Machine-learning estimates, not calculations

cubic hafnium dodecaboride (110) covered by tetragonal titanium trialuminide (112) was studied in surrogate r²SCAN+rVV10, where its work of separation equals 4.08 J/m².

Pt(001) on Nb2C(0001) (anti-CdI2 structure) was studied in surrogate r²SCAN+rVV10 (remark: this method has passed no lab check, and failed one on pairs that react), where its work of separation equals 6.56 J/m².

Within surrogate r²SCAN+rVV10, α-Al(110) covered by hexagonal cobalt(10-10) is found to have a work of separation of 4.24 J/m².

Within surrogate r²SCAN+rVV10, cubic germanium telluride (100) covered by hexagonal cobalt(0001) (remark: this method failed a lab check: work of separation) is found to have a work of separation of 2.19 J/m².

Within surrogate r²SCAN+rVV10, Fm-3m Rh(111) on Fm-3m ScSb(100) is found to have a work of separation of 2.83 J/m².

CrB-type nickel monoboride (010) covered by cubic cobalt monosilicide (100) was studied in surrogate r²SCAN+rVV10, where its work of separation equals 2.92 J/m².

the titanium aluminide (101)/scandium disilicate (110) interface was studied in surrogate r²SCAN+rVV10 (remark: this method failed a lab check: a work of adhesion's change between two substrates), where its work of separation equals 1.31 J/m².

hexagonal thulium(10-11) covered by orthorhombic titanium monosilicide (001) was studied in surrogate r²SCAN+rVV10, where its work of separation equals 3.07 J/m².

orthorhombic Ir2Si(001) covered by cubic scandium arsenide (100) was studied in surrogate r²SCAN+rVV10, where its work of separation equals 2.44 J/m².

Pm-3m HfRu(100) on P42/mnm SnO2(100) was studied in surrogate r²SCAN+rVV10 (remark: this method failed a lab check: work of separation), where its work of separation equals 4.98 J/m².

Within surrogate r²SCAN+rVV10, rhombohedral molybdenum disulfide (0001) covered by hexagonal titanium diboride (0001) (remark: this method failed a lab check: work of separation) is found to have a work of separation of 3.25 J/m².

cubic cesium auride (110) covered by tetragonal magnesium silicon arsenide (101) was studied in surrogate r²SCAN+rVV10, where its work of separation equals 0.74 J/m².